Re in contact with Si (111); ML-r2SCAN with HSE06 band edges (remark: this method failed a lab check); electron barrier 0.53 eV
amorphous Si58Al18Ti15Ba9 oxide; ML-r2SCAN+rVV10 (remark: a learned potential made the glass); formation energy -3.10 eV/atom